Estimated by a model fitted to DFT

wurtzite beryllia [P6<sub>3</sub>mc], pair made of P substituting for Be and Zn substituting for Be (P<sub>Be</sub>–Zn<sub>Be</sub>); surrogate HSE; binding energy (positive if they attract) (between neutral defects) 0.43 eV